Q: What does ML-r²SCAN+rVV10 give for a (201)-oriented surface of Ba<sub>2</sub>Lu<sub>2</sub>Se<sub>5</sub> [Cmce]?
A: The surface energy per unit area is 0.69 J/m2.

Q: What does ML-r²SCAN with HSE06 band edges give for a K interstitial defect in ordered ZnSe<sub>0.5</sub>S<sub>0.5</sub> [R3m] (in the growth that favours it most) (remark: further charges may be stable)?
A: The energy of defect formation with the Fermi level at the gap centre is 2.58 eV.

Task: estimate the ML-r²SCAN+rVV10 result for monolayer PbI2 on Ga(010).
Answer: W<sub>ad</sub> (unrelaxed) 0.22 J/m2

Task: estimate the ML-r²SCAN+rVV10 result for a (10-10)-oriented surface of Ta<sub>3</sub>Se<sub>4</sub> [P6<sub>3</sub>/m].
Answer: surface energy per unit area 0.80 J/m2

Q: What does ML-r²SCAN give for CuO<sub>2</sub> [C2/c]?
A: The hole effective mass is 2.48 m_0.

Task: estimate the ML-r²SCAN with hybrid band edges result for the interface between As<sub>0.6</sub>Mg<sub>0.4</sub>O<sub>1.9</sub> and 1L WSe<sub>2</sub> (remark: a learned potential made the glass; this method failed a lab check).
Answer: conduction-edge offset (As<sub>0.6</sub>Mg<sub>0.4</sub>O<sub>1.9</sub> relative to WSe<sub>2</sub>) 0.38 eV

Task: estimate the ML-r²SCAN+rVV10 with HSE06 band edges result for P4/mmm Sr2Nb5O9(001) on Fdd2 TiP2S6(100) (remark: this method failed a lab check).
Answer: Schottky barrier Φ<sub>n</sub> 0.52 eV

Q: What does ML-r²SCAN give for NaV2SbO8 [C2/m]?
A: The estimated band-gap energy is 3.11 eV.

Task: estimate the ML-r²SCAN+rVV10 result for Al(001) on K-ended KMgF3(001) (cubic perovskite structure) (remark: this method failed a lab check).
Answer: interface separation energy 0.23 J/m2

Q: What does ML-r²SCAN give for K<sub>9</sub>Ba<sub>3</sub>Sn<sub>12</sub>As<sub>4</sub>Au<sub>16</sub> [P-62m]?
A: The modulus of elasticity in shear is 16.0 GPa.

Q: What does ML-HSE06+D3 give for B6Sb2TeS6 [P-1]?
A: The estimated band-gap energy is 1.51 eV.

Q: What does ML-r²SCAN give for Co<sub>2</sub>Sc<sub>5</sub>O<sub>11</sub> [P-1]?
A: The modulus of elasticity in shear is 88 GPa.

Task: estimate the ML-r²SCAN+rVV10 result for the Cd–Cs exchange defect in Cs<sub>3</sub>Li<sub>3</sub>Cd<sub>3</sub>Te<sub>2</sub>S<sub>4</sub> [Cm] (charge: 0).
Answer: antisite pair formation energy (nearby sites) 1.97 eV

Task: estimate the ML-r²SCAN+rVV10 with HSE06 band edges result for a H interstitial defect in MgHgCd<sub>2</sub>Se<sub>4</sub> [I-42m] (in the growth that favours it most) (remark: further charges may be stable).
Answer: energy of defect formation with the Fermi level at the gap centre 1.18 eV

Task: estimate the ML-r²SCAN result for Sc2Ga3Au2 [C2/m].
Answer: formation energy per atom -0.62 eV/atom

Q: What does ML-HSE give for NaNbSe2 [P63/mmc]?
A: The estimated band-gap energy is 1.03 eV.